ML estimates for real and hypothetical materials

According to ML-r2SCAN+rVV10, glassy Si0.48Ba0.31B0.21O1.585 (remark: a learned potential made the glass) has a formation energy of -3.0 eV/atom.

At the ML-r2SCAN+rVV10 level, amorphous B42N49H9 at 2.640 g/cm³ (remark: a learned potential made the glass) shows a formation energy of -0.9 eV/atom.

According to ML-r2SCAN+rVV10, glassy Al0.74Ti0.23Si0.03O1.63 (remark: a learned potential made the glass) has a formation energy of -3.2 eV/atom.

At the ML-r2SCAN+rVV10 level, amorphous As29Sb13Fe58 (remark: a learned potential made the glass) shows a formation energy of 0.1 eV/atom.

According to ML-r2SCAN+rVV10, glassy Pb0.56Hf0.3Al0.14O1.37 (remark: a learned potential made the glass) has a formation energy of -2.4 eV/atom.

According to ML-r2SCAN+rVV10, glassy B0.62Ti0.38O1.69 (remark: a learned potential made the glass) has a formation energy of -2.8 eV/atom.

At the ML-r2SCAN+rVV10 level, glassy Ti0.61B0.39OxNy (N/(N+O) = 0.1) (remark: a learned potential made the glass) shows a formation energy of -2.8 eV/atom.

At the ML-r2SCAN+rVV10 level, glassy C0.65Si0.25H0.1 (2.234 g/cm3) (remark: a learned potential made the glass) shows a formation energy of 0.4 eV/atom.

According to ML-r2SCAN+rVV10, glassy W0.64Ge0.36O2.64 (remark: a learned potential made the glass) has a formation energy of -2.1 eV/atom.

According to ML-r2SCAN+rVV10, glassy Ga28Sb26Te46 (remark: a learned potential made the glass) has a formation energy of -0.2 eV/atom.

At the ML-r2SCAN+rVV10 level, amorphous As14H46C40 at 2.078 g/cm³ (remark: a learned potential made the glass) shows a formation energy of 0.2 eV/atom.

According to ML-r2SCAN+rVV10, amorphous In69Ba23Sn8 oxide (remark: a learned potential made the glass) has a formation energy of -2.0 eV/atom.

According to ML-r2SCAN+rVV10, glassy Sb14Se71Te15 (remark: a learned potential made the glass) has a formation energy of 0.0 eV/atom.

At the ML-r2SCAN meta-GGA level, amorphous Co52Fe34Y14 (remark: a learned potential made the glass) shows a formation energy of 0.0 eV/atom.

At the ML-r2SCAN+rVV10 level, glassy B0.48Ge0.26H0.26 (1.849 g/cm3) (remark: a learned potential made the glass) shows a formation energy of 0.2 eV/atom.

At the ML-r2SCAN+rVV10 level, glassy Si0.77Zr0.23OxNy (N/(N+O) = 0.39) (remark: a learned potential made the glass) shows a formation energy of -2.3 eV/atom.

At the ML-r2SCAN+rVV10 level, amorphous C87H9B4 at 1.950 g/cm³ (remark: a learned potential made the glass) shows a formation energy of 0.5 eV/atom.

According to ML-r2SCAN meta-GGA, a-B31Fe56Zr13 (remark: a learned potential made the glass) has a formation energy of -0.1 eV/atom.

According to ML-r2SCAN+rVV10, glassy Ga12In13Se46Te29 (remark: a learned potential made the glass) has a formation energy of -0.3 eV/atom.

At the ML-r2SCAN+rVV10 level, amorphous As32In25W22Ta21 oxide (remark: a learned potential made the glass) shows a formation energy of -2.1 eV/atom.

According to ML-r2SCAN+rVV10, amorphous Nb39W38S15Ti8 oxide (remark: a learned potential made the glass) has a formation energy of -2.4 eV/atom.

At the ML-r2SCAN meta-GGA level, a-Al16Fe72Si12 (remark: a learned potential made the glass) shows a formation energy of -0.1 eV/atom.

According to ML-r2SCAN+rVV10, glassy P36Se64 (remark: a learned potential made the glass) has a formation energy of 0.0 eV/atom.

At the ML-r2SCAN+rVV10 level, amorphous Co50Sc50 oxide (remark: a learned potential made the glass) shows a formation energy of -2.8 eV/atom.